Estimates for ideal, clean interfaces

* Re(0001)/TaB(101) (CrB structure) interface: ML-estimated r²SCAN+rVV10 (remark: this method has passed no lab check, and failed one on pairs that react) work of separation 5.22 J/m²
* I4/mmm Pa(110) on Pnma GeS(100): ML-estimated r²SCAN+rVV10 (remark: this method failed a lab check: work of separation) work of separation 2.29 J/m²
* P63/mmc AgCoO2(0001) on Pnma ScAlO3(110): ML-estimated r²SCAN+rVV10 work of separation 1.46 J/m²
* In(110) with a Pt2Si3(10-10) overlayer: ML-estimated r²SCAN+rVV10 work of separation 1.41 J/m²